A fitted model's guesses (not calculations)

Calculations on ZnO(10-10) contacted by Li with ML-r2SCAN with HSE06 band edges (remark: this method failed a lab check) yield a Φ<sub>Bn</sub> of -0.4 eV.
With ML-r2SCAN with HSE06 band edges, we obtain for c-BN(110) contacted by RuO<sub>2</sub> (remark: this method failed a lab check) a Φ<sub>Bn</sub> of 4.4 eV.